ML-r2SCAN with HSE06's shift predicts that amorphous Sb$_{25}$Te$_{35}$Se$_{40}$ (remark: a learned potential made the glass; this method failed a lab check) has an estimated Tauc gap of 0.78 eV.

ML-r2SCAN with HSE06's shift gives amorphous 61.5TiO$_{2}$·22.4Al$_{2}$O$_{3}$·10.3ZrO$_{2}$·5.8La$_{2}$O$_{3}$ (remark: a learned potential made the glass; this method failed a lab check) an estimated Tauc gap of 4.28 eV.